Rough figures, taken from calculations and perturbed at random.

[approximate r²SCAN] The activation energy of diffusion for diffusion of Cu-site Al via Cu vacancies in cubic Cu (No. 225, fcc) is 0.95 eV.
Question: For K migration by the interstitial mechanism in GeO2 (P3121, α-quartz, charge +1), what is the migration barrier (along [0 0 1]) in approximate r²SCAN? Answer: about 0.2 eV.
Result for Te in place of Ge or Si at the interface of Ge on Si(001) (1.69×10¹⁴ per cm²), approximate HSE06 level, partition energy (inside Ge less inside Si): 0.06 eV.
For reference, the approximate HSE06 + spin-orbit coupling hole barrier from the first layer into the second for Cd0.5625Mg0.4375Se0.5Te0.5/Ga0.625In0.375Sb grown on In0.375Ga0.625Sb(110) is -1.2 eV.
System: a complex of antisite B on the N sublattice and Si at the B position (B_N–Si_B) in h-BN (No. 194); functional: approximate HSE06; transition level below conduction band (+1/0): about 3.28 eV.
Going by approximate r²SCAN, the segregation energy (from the interior of In0.5Al0.5As) for interstitial Cu at the In0.5Al0.5As/In0.5Ga0.5As(001) interface (1.44×10¹⁴ per cm²) should be about -0.06 eV.
The short answer is that the approximate r2SCAN+rVV10 with HSE06 band edges hole barrier for the W(110) [Im-3m]/In2Se3(10-10) [P6_1] interface (remark: this method failed a lab check: a barrier's change between two metals on one substrate) is 1.11 eV.
